These calculated values have been blurred a little, so none is exact

{"compound": "monoclinic HfO2", "space_group": "P21/c", "system": "complex formed by In replacing Hf and the Li interstitial", "method": "approximate hybrid DFT (HSE06)", "remark": "some electrons of In_Hf–Li_i(-2) may be the host's own; some electrons of Li_i(-1) may be the host's own", "binding energy (positive if they attract) (In_Hf(-1) + Li_i(-1) → In_Hf–Li_i(-2)) [eV]": 0.4}
{"compound": "4H-SiC", "space_group": "P63mc", "system": "Si on C's site next to vanadium (V, which isn't a vacancy) on Si's site", "method": "approximate hybrid DFT (HSE06)", "binding energy (positive if they attract) (Si_C(+1) + vanadium_Si(+1) → Si_C–vanadium_Si(+2)) [eV]": 1.58}
{"compound": "Si-I", "system": "complex formed by substitutional Ga and substitutional Pt", "method": "approximate hybrid DFT (HSE06)", "binding energy (positive if they attract) (Ga_Si(-1) + Pt_Si(0) → Ga_Si–Pt_Si(-1)) [eV]": 0.51}